According to ML-r2SCAN+rVV10 and r2SCAN, Ba2CaAg3As3 (space group P63mc) has a largest longitudinal open-circuit electric field per unit uniaxial stress of 10 mV m/N.
At the ML-r2SCAN+U level, La₂Ni₄IrO₁₁ (space group I4/mcm) shows a logarithmic derivative of the magnetic moment with respect to volume of 0.82.
At the ML-r2SCAN shifted to the HSE06 gap level, MgAl₂SeS₆ (space group C2/c) shows a static electronic birefringence of 0.219.
According to ML-r2SCAN, NiOs₂O₆ (space group C2/m) has a total magnetic moment per atom of 0.000 μ_B/atom.